- Bi3YO4F4 in Pmm2, orthorhombic: ML-r2SCAN shifted to the HSE06 gap + SOC photovoltaic efficiency limit of a 0.5 μm film from direct optical transitions 0.5 %
- Zn4Ag4Mg3 in P-3m1, trigonal: ML-DFT (r2SCAN) real part of the dielectric constant at a wavelength of 633 nm -10.1
- Ca4As2Te in Pnma, orthorhombic, at a temperature of 300 K: ML-r2SCAN+rVV10 median vg of heat-carrying phonons 2.19 km s⁻¹
- Zr5N4H8 in R-3m, rhombohedral: ML-hybrid DFT (HSE06) estimated electronic band gap Eg with SOC included 1.34 eV
- PtZn3Gd14La2O29 in P-3m1, trigonal: ML-r2SCAN and HSE06 birefringence δ 0.030
- Lu12Gd4S21O3 in P2_1/m, monoclinic: ML-DFT (r2SCAN) r2SCAN Eg w/o SOC 1.63 eV
- MgEr2Se4 in Fd-3m, cubic, F_Se defect, optimal growth conditions for forming the defect: ML-r2SCAN+rVV10 with HSE06 band edges (remark: further charges may be stable) formation energy at the VBM for charge state 0 1.49 eV
- Sc4InGa5 in P4/mmm, neutral Sc vacancy, Sc-rich: ML-DFT (r2SCAN) formation energy before geometry optimization 1.69 eV
- MgZr5Zn4 in Pmna: ML-DFT (r2SCAN) shear wave velocity 2.54 km s⁻¹
- Ba5Cu3Sc2 in Cmc2_1, orthorhombic: ML-DFT (r2SCAN) bulk resistivity × electron mean free path 45.3 ×10⁻¹⁶ Ω m²
- SnLaO3 in P-1, triclinic: ML-r2SCAN+U shifted to the HSE06 gap photovoltaic efficiency limit of a 0.5 μm film from direct optical transitions 1.7 %
- amorphous Zn76Fe19Ge5 oxide: ML-r2SCAN with HSE06's shift (remark: a learned potential made the glass; this method failed a lab check) refractive index at 633 nm 2.036
- Zr2CaSrBa2Ge12 in P-3m1, trigonal: ML-DFT (r2SCAN) free-carrier plasma energy without interband screening 3.07 eV
- CrKC8O8 in P4/mcc, tetragonal: ML-DFT (r2SCAN) r2SCAN Eg w/o SOC 2.02 eV
- BaCu2SiTeO3 in P1, at 300 K: ML-DFT (r2SCAN) 50% thermal conductivity accumulation frequency 35.0 cm⁻¹
- RuIr24CoSc7La9 in P6/m, hexagonal: ML-DFT (r2SCAN) R at λ = 650 nm 59.1 %